Estimates, from a fitted model

ML-estimated modulus of compression [GPa]:
HfTi2Be2O8, 169
CaAs2, 45.9
Li3GdF6, 65
DyGdO3 (space group C2/m), 145
Bi2Sb2BrO9, 83
ZnNiO3, 165
Ba2YCo3O7, 111
Ba3LiCl7, 30.5